Neural-network predictions for materials that may not exist (not calculations)

In2NbTaO7 in R3m, no. 160 was studied in ML-DFT (r2SCAN), where its electron effective mass equals 0.62 electron masses. Sn(NO3)2·2H2O in P21/c, no. 14 was studied in ML-r2SCAN+U+rVV10 and HSE06, where its electronic permittivity equals 2.58. Within ML-RPBE, the (10-1) face of Hg2Sr5 in C2/c, no. 15 is found to have an adsorption energy of N by RPBE of -0.62 eV. A neutral vacant O site (Va_{O}) in Ti3CaO in Cmcm, no. 63 (O-rich conditions) was studied in ML-DFT (r2SCAN), where its formation energy equals 6.39 eV. Within ML-DFT (r2SCAN), a pair of F_N and N_F antisite defects in Li3Ra2NF4 in Fd-3m, no. 227 (charge: 0) is found to have an energy to exchange two nearby atoms of 1.26 eV. Fe at the Mo position (Fe_{Mo}) in MoSc6O12 in R-3, no. 148 was studied in ML-r2SCAN with HSE06 band edges (remark: further charges may be stable), where its transition level above valence band (+1/0) equals 0.90 eV. zircon-type gadolinium vanadate was studied in ML-r2SCANh, where its electronic permittivity equals 3.87. Within ML-r2SCAN with HSE06 band edges, Dy on Ba's site in BaLa2ZnO5 in I4/mcm (in the growth that favours it most) (remark: further charges may be stable) is found to have a formation energy with Fermi level in mid gap of 1.53 eV. the F-43m GaP(110)/I-42d CuInSe2(101) heterojunction was studied in ML-r2SCAN+rVV10 with HSE06 band edges, where its valence offset (film less substrate) equals -0.21 eV. the interface of Si1−xGex (x = 0.90625) with Si1−xGex (x = 0.75), (001) orientation, at the in-plane lattice constant of Si was studied in ML-HSE06 with spin–orbit coupling (remark: this method failed a lab check), where its hole barrier from the first layer into the second equals 0.17 eV. Within ML-DFT (r2SCAN), Ti2In5 on InAlAs2(110) is found to have an interface energy of 0.73 J/m². Sn7As54Te39 glass (at.%) was studied in ML-r2SCAN+rVV10 (remark: a learned potential made the glass), where its density equals 5.39 g/cm³. strontium metaantimonate (SrSb2O6) in P-31m, no. 162 was studied in ML-DFT (r2SCAN) (remark: without LO-TO splitting), where its highest zone-center phonon equals 674 cm⁻¹. amorphous Sn64Zn30Zr6 oxide was studied in ML-r2SCAN+rVV10 (remark: a learned potential made the glass), where its density equals 6.32 g/cm³. Ba2SrGa2As4 in C2/m was studied in ML-r2SCAN+rVV10, where its hole mass equals 0.56 m_e. Pn-3m Cu2O(110)/R-3m GeSb2Te4(0001) was studied in ML-r2SCAN+rVV10 (remark: this method failed a lab check), where its work of separation equals 0.90 J/m². Within ML-r2SCAN, quasi-harmonic to first order, Y6Si5 in Ibam, no. 72 is found to have a mean linear thermal expansion at 300 K by r2SCAN of 10.4 10⁻⁶/K. Within ML-DFT (r2SCAN), NiMn3Ta2 in R-3m, no. 166 is found to have a bulk modulus of 162 GPa. Within ML-DFT (r2SCAN), (In2O3)0.418(Ga2O3)0.4(GeO2)0.182 glass (remark: a learned potential made the glass) is found to have a static dielectric constant of 13.4. Manganese dissolved at low concentration in niobium (Nb) in P6/mmm, no. 191 was studied in ML-DFT (r2SCAN), where its heat of solution from its element equals 0.14 eV. Within ML-DFT (r2SCAN), Ti3Ge in I4/mmm, no. 139 (remark: without LO-TO splitting) is found to have a highest zone-center phonon of 287 cm⁻¹. Within ML-DFT (r2SCAN), Rh12Co4Fe11Al3Ti2 in P1, no. 1 is found to have a bulk modulus of 205 GPa. The (110) face of GaY8Ge5 in I-4, no. 82 was studied in ML-DFT (r2SCAN), where its surface energy equals 1.19 J/m². Within ML-DD-RSH-CAM, F on Te's site in Ge2TeSe in R3m (remark: further charges may be stable) is found to have a transition level above valence band (0/-1) of 0.00 eV.